crystal, functional, remark, separation work [J/m²]
"R-3m RbSmS2(0001) on Fm-3m SrO(100), fit 2", ML-r²SCAN+rVV10, this method failed a lab check, 0.20
rhombohedral PrAlO3 (0001)/wurtzite-stannite Cu2MgSiSe4 (110) stack, ML-r²SCAN+rVV10, this method failed a lab check, 0.84
cubic Pd13Te3 (100)/monoclinic ScTaO4 (11-1) stack, ML-r²SCAN+rVV10, this method failed a lab check, 0.95
cubic PbS (100)/cubic Rb2O (111) stack, ML-r²SCAN+rVV10, this method failed a lab check, 0.34
cubic FeNi3 (111)/tetragonal Ni3P (100) stack, ML-r²SCAN+rVV10, this method failed a lab check, 3.88
cubic ScS (100)/tetragonal TaO2 (100) stack, ML-r²SCAN+rVV10, this method failed a lab check, 1.23
"Im-3m Ta(100) on I-42d CuInTe2(001), fit 4", ML-r²SCAN+rVV10, this method failed a lab check, 2.81
zircon-type HfSiO4 (101)/tetragonal CuAlS2 (110) stack, ML-r²SCAN+rVV10, this method failed a lab check, 1.17
tetragonal CoPt (001)/tetragonal Ir3Si (110) stack, ML-r²SCAN+rVV10, this method failed a lab check, 5.45
hexagonal BeO (0001)A/orthorhombic CaSO4 (001) stack, ML-r²SCAN+rVV10, this method failed a lab check, 1.02
β-Zr2N2S (10-10)/tetragonal Sr2TiO4 (001) stack, ML-r²SCAN+rVV10, this method failed a lab check, 0.78
I4/mcm TlSe(110) on Pna21 ZnSiN2(100), ML-r²SCAN+rVV10, this method failed a lab check, 0.69